Formula	Theory	Remark	φBn [eV]
IrO2 (101) (P42/mnm)/BAsO4 (100) (I-4) contact	ML-r²SCAN+rVV10 with HSE06 band edges	this method failed a lab check	2.74
In (101) (I4/mmm)/SrMg2Bi2 (0001) (P-3m1) contact	ML-r²SCAN+rVV10 with HSE06 band edges	this method failed a lab check	0.66